Approximate values from a learned model for real and hypothetical materials:

Compound	Symmetry	Case	Theory	Remark	Result
Y4Si2O7S3	I41/amd	C-for-O substitution, in the growth limit that most favours this defect	ML-r2SCAN with HSE06 band edges	further charges may be stable	formation energy for E_F in the middle of the band gap 2.93 eV
ScPO4 (scandium orthophosphate)	I41/amd	interstitial Ni atom	an ML model of the study of a defect (r2SCAN, against HSE06's band edges)	further charges may be stable	defect formation enthalpy at mid-gap E_F under the growth conditions most favourable to the defect 3.29 eV